Within ML-DD-RSH-CAM, Zn on In's site in AgInGeTe4 (space group I-4) (remark: further charges may be stable) is found to have a transition level above valence band (+1/0) of 0.01 eV. The Co interstitial (Co_i) in SnTi2K4O8 (space group Cmc2_1) was studied in ML-r²SCAN with HSE06 band edges (remark: further charges may be stable), where its transition level above valence band (+1/0) equals 3.73 eV. Gd on the W site (GdW) in MoWS4 (space group Amm2) was studied in ML-r²SCAN+rVV10 with HSE06 band edges (remark: further charges may be stable; 4f levels left out), where its transition level above valence band (+1/0) equals 0.01 eV. Within ML-HSE06 hybrid DFT, Br on the S site (BrS) in ZrS3 (space group P2_1/m) (remark: further charges may be stable) is found to have a transition level above valence band (+1/0) of 1.92 eV. Within ML-r²SCAN+rVV10 with HSE06 band edges, H on the Cu site (HCu) in Al2Cu2Te3Se (space group C2) (remark: further charges may be stable) is found to have a transition level above valence band (+1/0) of 0.34 eV. Within ML-HSE06 hybrid DFT, C on the N site (CN) in ZnGeN2 (space group Pna2_1) (remark: further charges may be stable) is found to have a transition level above valence band (+1/0) of 0.22 eV. Within ML-r²SCAN with HSE06 band edges, N on the O site (NO) in WCaBa2O6 (space group I4/m) (remark: further charges may be stable) is found to have a transition level above valence band (+1/0) of 1.72 eV. Antisite Mg on the Ca sublattice (MgCa) in WCaMg2O6 (space group P2_1/c) was studied in ML-r²SCAN with HSE06 band edges (remark: further charges may be stable), where its transition level above valence band (+1/0) equals 1.15 eV. Interstitial H in CuAlO2 (space group R-3m) was studied in ML-HSE06 hybrid DFT (remark: further charges may be stable), where its transition level above valence band (+1/0) equals 0.73 eV. In on H's site in HHg2InS4 (space group I-4) was studied in ML-r²SCAN with HSE06 band edges (remark: further charges may be stable), where its transition level above valence band (+1/0) equals 1.09 eV. F on the O site (FO) in Cu2SrO2 (space group I4_1/amd) was studied in ML-HSE06 hybrid DFT (remark: further charges may be stable), where its transition level above valence band (+1/0) equals 1.96 eV. Pm on the Cd site (PmCd) in ZnCdGe2P4 (space group I-4) was studied in ML-HSE06 hybrid DFT (remark: further charges may be stable; 4f levels left out), where its transition level above valence band (+1/0) equals 1.70 eV.